Machine-learning estimates, not calculations

ML-HSE06 predicts that substitutional bromine on the oxygen sublattice next to tin replacing a hafnium atom in monoclinic HfO2 (P21/c) (remark: shallow levels aren't counted) has a ε(+1/-1) − E_V of 4.23 eV.
surrogate HSE06 predicts that an In_Ti substitution next to a P atom occupying an O site in anatase TiO2 (remark: shallow levels aren't counted) has a ε(+2/-2) − E_V of 2.75 eV.
ML-estimated HSE06 predicts that interstitial Li beside a Cu_Ga substitution in β-Ga2O3 has a binding energy of the complex formed via Cu_Ga(-2) + Li_i(+1) → Cu_Ga–Li_i(-1) of 1.52 eV.
estimated HSE06 gives a C_Si substitution beside a Be_Si substitution in α-quartz SiO2 (P3221) a binding energy (positive if they attract) (Be_Si(0) + C_Si(+1) → Be_Si–C_Si(+1)) of 1.35 eV.
ML-predicted HSE06 predicts that substitutional W on the Si sublattice paired with interstitial Mn in diamond cubic Si has a binding energy evaluated at the valence band's top of -0.61 eV.
ML-HSE06 predicts that the nearest-neighbour pair of the Li-on-Mg substitution and Mn occupying one Mg site in MgO (Fm-3m) has a binding energy (positive if they attract) (Li_Mg(0) + Mn_Mg(+2) → Li_Mg–Mn_Mg(+2)) of 1.12 eV.
ML-predicted r2SCAN predicts that interstitial Zr in charge state +1 in SiC (P63mc) (4H) has an activation energy for migration of 2.32 eV.
ML-estimated HSE06 gives a S_O substitution beside substitutional sodium on the aluminum sublattice in corundum (Al2O3) (remark: shallow levels aren't counted) a E_C − ε(+4/+3) of 6.98 eV.
ML-predicted HSE06 predicts that Cl in place of one O atom paired with substitutional Sn on the Cu sublattice in cuprite Cu2O (remark: shallow levels aren't counted) has a +2/0 thermodynamic level (from VBM) of 0.39 eV.
ML-predicted HSE06 gives the first-neighbour pair formed by the Se-on-S substitution and the Ga-on-W substitution in 2H-WS2 (P63/mmc) a binding energy in the neutral charge state of 0.06 eV.
ML-HSE06 predicts that a complex of Li at a site normally held by In and an extra Cr atom between lattice sites at nearest-neighbour separation in zinc-blende InP has a neutral complex dissociation energy of 3.03 eV.
estimated HSE06 gives Si on Hf's site next to interstitial Cr in HfZrO4 (Pc) (an ordered alloy) (remark: shallow levels aren't counted) a transition level for +4/+3 relative to the VBM of 1.59 eV.
ML-predicted HSE06 predicts that the 1NN complex of interstitial F with Ti on the B sublattice in hexagonal BN (remark: shallow levels aren't counted) has a 0/-1 transition level relative to the CBM (downward) of 1.53 eV.
ML-estimated HSE06 predicts that a single F interstitial paired with a single B atom replacing In at nearest-neighbour distance in bixbyite In2O3 (Ia-3) (remark: shallow levels aren't counted) has a transition level above valence band (0/-1) of 1.5 eV.
surrogate r2SCAN gives the Hf interstitial, q = +2 in tetragonal ZrO2 a hopping barrier for long-range diffusion of 2.02 eV.
ML-estimated HSE06 predicts that Sn on Sc's site next to Zr on Sc's site in C-type Sc2O3 has an energy released by the reaction Sn_Sc(+1) + Zr_Sc(+1) → Sn_Sc–Zr_Sc(+2) of -0.19 eV.
ML-predicted HSE06 gives a complex of nitrogen substituting for antimony and phosphorus at a gallium site in GaSb-I a complex binding energy for total charge +2 of -0.15 eV.
surrogate HSE06 predicts that a complex of a magnesium atom occupying a zinc site and substitutional magnesium on the zinc sublattice in wurtzite ZnO has a binding energy when E_F lies at mid-gap of -0.01 eV.
surrogate HSE06 predicts that As on N's site next to S on N's site in wurtzite AlN (P63mc) has an energy gain upon As_N(0) + S_N(0) → As_N–S_N(0) of 0.08 eV.
ML-HSE06 gives substitutional Fe on the In sublattice next to W in place of one In atom in CuAu-I ordered InGaAs2 (an ordered alloy) a pair binding energy for a Fermi level at the conduction band's bottom of 0.29 eV.
ML-predicted r2SCAN predicts that Ti on the Zn site paired with a Zn vacancy carrying total charge 0 in ZnTe (zinc-blende) has a kinetic barrier to long-range diffusion of 1.41 eV.
ML-predicted HSE06 gives the nearest-neighbour pair of substitutional Sn on the C site and Bi substituting for C in diamond a binding energy with pair and constituents neutral of -1.32 eV.
surrogate HSE06 gives C at an interstitial site as a nearest neighbour of As occupying one P site in zinc-blende GaP a fixed-charge binding energy for As_P(0) + C_i(-2) → As_P–C_i(-2) of 0.27 eV.
ML-estimated HSE06 predicts that the Sb_Si-Li_i complex in zinc-blende SiGe (an ordered alloy) (remark: shallow levels aren't counted) has a transition level above valence band (+2/0) of 0.9 eV.